Values estimated by a neural network for real and hypothetical materials (not calculations):

Sb(0001) on ZrO2-ended BaZrO3(001) (cubic perovskite structure)
functional: ML-r²SCAN+rVV10 with HSE06 band edges
electron barrier: 2.67 eV

Ni(111)/Li$_{2}$CO$_{3}$(001) (zabuyelite type)
functional: ML-r²SCAN+rVV10 with HSE06 band edges
electron barrier: 4.10 eV

Ag(001) on PbWO4(001) (scheelite structure)
functional: ML-r²SCAN+rVV10 with HSE06 band edges
electron barrier: 1.09 eV

Ir(001)/In$_{2}$O$_{3}$(0001) (corundum structure)
functional: ML-r²SCAN+rVV10 with HSE06 band edges
electron barrier: -0.13 eV

Cd(0001)/HfO$_{2}$(001) (tetragonal zirconia structure)
functional: ML-r²SCAN+rVV10 with HSE06 band edges
electron barrier: 1.23 eV

Pt$_{3}$Sn(111)/Sr$_{2}$TiO$_{4}$(001) (K2NiF4 type)
functional: ML-r²SCAN+rVV10 with HSE06 band edges
electron barrier: 1.11 eV

Fe(110)/Ta$_{2}$O$_{5}$(111) (B-type pentoxide type)
functional: ML-r²SCAN+rVV10 with HSE06 band edges
electron barrier: 0.91 eV

Cr(110) on MgO(001) (rock salt structure)
functional: ML-r²SCAN+rVV10 with HSE06 band edges
electron barrier: 2.91 eV

Rh(111)/ZnO(11−20) (wurtzite type)
functional: ML-r²SCAN+rVV10 with HSE06 band edges
electron barrier: 0.38 eV

Cu3Au(111) on BaF2(110) (fluorite structure)
functional: ML-r²SCAN+rVV10 with HSE06 band edges
electron barrier: 4.07 eV

Ag(111)/SiO$_{2}$(0001) (quartz structure)
functional: ML-r²SCAN+rVV10 with HSE06 band edges
electron barrier: 2.22 eV

Cu$_{3}$Au(111)/YF$_{3}$(111) (β-YF3 type)
functional: ML-r²SCAN+rVV10 with HSE06 band edges
electron barrier: 4.40 eV

Au(111)/MgF$_{2}$(110) (rutile type)
functional: ML-r²SCAN+rVV10 with HSE06 band edges
electron barrier: 3.52 eV

Ce(001)/In$_{2}$O$_{3}$(01−12) (corundum structure)
functional: ML-r²SCAN+rVV10 with HSE06 band edges
electron barrier: -0.73 eV

Sn(100)/In$_{2}$O$_{3}$(0001) (corundum structure)
functional: ML-r²SCAN+rVV10 with HSE06 band edges
electron barrier: -0.49 eV

AgMg(110)/ZnWO$_{4}$(010) (wolframite type)
functional: ML-r²SCAN+rVV10 with HSE06 band edges
electron barrier: 0.39 eV